Within ML-r2SCAN, amorphous Ta57Sb27Ti16 oxide (remark: a learned potential made the glass) is found to have a ΔEf of -2.61 eV per atom.
melt-quenched amorphous Ga–Ge–Te (37 at.% Ga, 10 at.% Ge and 53 at.% Te) was studied in ML-r²SCAN+D3 (remark: a learned potential made the glass), where its ΔEf equals -0.24 eV per atom.
Within ML-r²SCAN+D3, melt-quenched amorphous As–Sb–Se–S (4 at.% As, 20 at.% Sb, 69 at.% Se and 7 at.% S) (remark: a learned potential made the glass) is found to have a ΔEf of -0.04 eV per atom.
Within ML-r2SCAN, melt-quenched amorphous Si-Sc-Ta-La-O-N (cation ratio Si:Sc:Ta:La = 45:31:15:9, N/(N+O) = 0.21) (remark: a learned potential made the glass) is found to have a ΔEf of -2.80 eV per atom.
melt-quenched amorphous Ta-Si-La-O-N (cation ratio Ta:Si:La = 46:32:22, N/(N+O) = 0.29) was studied in ML-r2SCAN (remark: a learned potential made the glass), where its ΔEf equals -2.52 eV per atom.
Within ML-r2SCAN, melt-quenched amorphous Sc-Si-O-N (cation ratio Sc:Si = 55:45, N/(N+O) = 0.39) (remark: a learned potential made the glass) is found to have a ΔEf of -2.53 eV per atom.
amorphous Si66Al34 oxynitride with 26% N was studied in ML-r2SCAN (remark: a learned potential made the glass), where its ΔEf equals -2.41 eV per atom.
amorphous As31Sb23Ga13S33 was studied in ML-r²SCAN+D3 (remark: a learned potential made the glass), where its ΔEf equals -0.19 eV per atom.
melt-quenched amorphous Si–As–Te–Se (18 at.% Si, 25 at.% As, 36 at.% Te and 21 at.% Se) was studied in ML-r²SCAN+D3 (remark: a learned potential made the glass), where its ΔEf equals -0.04 eV per atom.
Within ML-r2SCAN, melt-quenched amorphous Al-Ta-Ti-O-N (cation ratio Al:Ta:Ti = 57:40:3, N/(N+O) = 0.34) (remark: a learned potential made the glass) is found to have a ΔEf of -2.32 eV per atom.
melt-quenched amorphous Ge–As–Te–Se (8 at.% Ge, 29 at.% As, 49 at.% Te and 14 at.% Se) was studied in ML-r²SCAN+D3 (remark: a learned potential made the glass), where its ΔEf equals 0.07 eV per atom.
Within ML-r2SCAN, amorphous As70Sc30 oxynitride with 39% N (remark: a learned potential made the glass) is found to have a ΔEf of -1.71 eV per atom.
amorphous Ge17Si18Te58S7 was studied in ML-r²SCAN+D3 (remark: a learned potential made the glass), where its ΔEf equals -0.02 eV per atom.
Within ML-r²SCAN+D3, melt-quenched amorphous Ge–Si–S (22 at.% Ge, 8 at.% Si and 70 at.% S) (remark: a learned potential made the glass) is found to have a ΔEf of -0.33 eV per atom.
Within ML-r²SCAN+D3, melt-quenched amorphous Pb–As–Te–S (4 at.% Pb, 69 at.% As, 19 at.% Te and 8 at.% S) (remark: a learned potential made the glass) is found to have a ΔEf of 0.08 eV per atom.
Within ML-r2SCAN, melt-quenched amorphous Ti-Si-Al-O-N (cation ratio Ti:Si:Al = 75:19:6, N/(N+O) = 0.21) (remark: a learned potential made the glass) is found to have a ΔEf of -2.46 eV per atom.
Within ML-r²SCAN+D3, melt-quenched amorphous Ga–S (27 at.% Ga and 73 at.% S) (remark: a learned potential made the glass) is found to have a ΔEf of -0.36 eV per atom.
Within ML-r2SCAN, amorphous La57Si33Al10 oxide (remark: a learned potential made the glass) is found to have a ΔEf of -3.45 eV per atom.
amorphous Ge28Ga11S61 was studied in ML-r²SCAN+D3 (remark: a learned potential made the glass), where its ΔEf equals -0.38 eV per atom.
Within ML-r2SCAN, amorphous Al66Sr21Ta13 oxide (remark: a learned potential made the glass) is found to have a ΔEf of -3.17 eV per atom.
Within ML-r2SCAN, melt-quenched amorphous MgAlSiOx (Mg:Al:Si = 63:32:5) (remark: a learned potential made the glass) is found to have a ΔEf of -2.92 eV per atom.
Within ML-r²SCAN+D3, amorphous Ge45Ga20Te35 (remark: a learned potential made the glass) is found to have a ΔEf of -0.09 eV per atom.
Within ML-r2SCAN, melt-quenched amorphous Si-Sc-Y-O-N (cation ratio Si:Sc:Y = 69:18:13, N/(N+O) = 0.3) (remark: a learned potential made the glass) is found to have a ΔEf of -2.54 eV per atom.
melt-quenched amorphous AlSiYOx (Al:Si:Y = 65:18:17) was studied in ML-r2SCAN (remark: a learned potential made the glass), where its ΔEf equals -3.21 eV per atom.
Within ML-r²SCAN+D3, melt-quenched amorphous Ge–Sb–S (39 at.% Ge, 10 at.% Sb and 51 at.% S) (remark: a learned potential made the glass) is found to have a ΔEf of -0.17 eV per atom.
melt-quenched amorphous AlTiSrOx (Al:Ti:Sr = 41:37:22) was studied in ML-r2SCAN (remark: a learned potential made the glass), where its ΔEf equals -3.17 eV per atom.
Within ML-r2SCAN, melt-quenched amorphous zirconium silicon titanium oxide (Si/(Zr+Si+Ti) = 0.34, Ti/(Zr+Si+Ti) = 0.21) (remark: a learned potential made the glass) is found to have a ΔEf of -3.13 eV per atom.
melt-quenched amorphous AlSrSiOx (Al:Sr:Si = 57:26:17) was studied in ML-r2SCAN (remark: a learned potential made the glass), where its ΔEf equals -3.17 eV per atom.
amorphous As82Sc15Y3 oxynitride with 17% N was studied in ML-r2SCAN (remark: a learned potential made the glass), where its ΔEf equals -1.87 eV per atom.
Within ML-r2SCAN, melt-quenched amorphous SiAlOx (Si:Al = 56:44) (remark: a learned potential made the glass) is found to have a ΔEf of -2.98 eV per atom.
melt-quenched amorphous Ga–Sb–Se–S (4 at.% Ga, 32 at.% Sb, 53 at.% Se and 11 at.% S) was studied in ML-r²SCAN+D3 (remark: a learned potential made the glass), where its ΔEf equals -0.21 eV per atom.
Within ML-r2SCAN, melt-quenched amorphous AlLaTiSiOx (Al:La:Ti:Si = 50:36:8:6) (remark: a learned potential made the glass) is found to have a ΔEf of -3.36 eV per atom.